Estimates from a network trained on simulations for real and hypothetical materials (not first-principles results)

compound & symmetry & system & theory & remark & result \\
\hline
Y$_{3}$Si$_{5}$/AlN(10$\bar{1}$0) & - & - & ML-r²SCAN with HSE06 band edges & this method failed a lab check & E$_{c}$ − E$_{F}$ at the interface 2.32 eV \\
RaAs$_{8}$ & P$\bar{1}$, no. 2 & (100) slab & ML-r2SCAN & - & ionization potential 4.08 eV \\
MgSc4MnHg & Cmcm & (130) surface & ML-r²SCAN+rVV10 & - & work function Φ 3.43 eV \\
P4/nmm ZrSiS(001)/Pnma Sb$_{2}$Se$_{3}$(100) interface & - & - & ML-r²SCAN+rVV10 with HSE06 band edges & this method failed a lab check & E$_{c}$ − E$_{F}$ at the interface 0.44 eV \\
Ba(110)/Sc$_{2}$Si$_{2}$O$_{7}$(110) stack & - & - & ML-r²SCAN+rVV10 with HSE06 band edges & - & E$_{c}$ − E$_{F}$ at the interface 0.93 eV \\
Sb$_{2}$Mg$_{3}$ & Pnma, no. 62 & magnesium vacancy diffusion, ion charge: -2, path: the easiest & ML-r²SCAN+rVV10 on a learned potential's paths & - & barrier height for migration 0.49 eV \\
Mn$_{2}$Al$_{2}$InTeAsO$_{13}$ & I4/mmm, no. 139 & (101) slab, from the bulk band edges & ML-r²SCAN+U & - & ionization potential 7.05 eV \\
Ba2InPaO6 & Fm-3m & - & ML-r²SCAN, quasi-harmonic to first order & - & average linear CTE at 300 K (r2SCAN) 8.3 ×10⁻⁶ K⁻¹ \\